{"compound": "Y3Mg3Hf2Ag", "space_group": "C2", "method": "ML-r²SCAN", "G-modulus [GPa]": 27.3}
{"compound": "TaNb3I4Cl12", "space_group": "P-1", "method": "ML-r2SCAN+rVV10", "G-modulus [GPa]": 7.8}